Learned estimates of DFT results for possibly hypothetical materials (not calculations).

When Al(OH)2Cl·2H2O (C2/c) is calculated with ML-r2SCAN+rVV10, the shear modulus is 13 GPa.
We ran ML-PBEsol on BCoCr (Pnma) and found that its shear modulus is 176 GPa.
When As2CaO8Th (I-4) is calculated with ML-r2SCAN, the shear modulus is 56 GPa.
We ran ML-r2SCAN on Ta3MnCr5Pd3 (Cmm2) and found that its shear modulus is 81 GPa.